Approximate values from a learned model (not calculations)

ML-r²SCAN run on Pd7Au2 [P-31m, no. 162] finished: interband contribution to ε2 at 1.5 eV = 25.1
ML-r2SCAN+rVV10 run on BaMgSe2 [Pnna, no. 52], at T = 300 K finished: Λ_median of heat-carrying phonons = 12.2 nm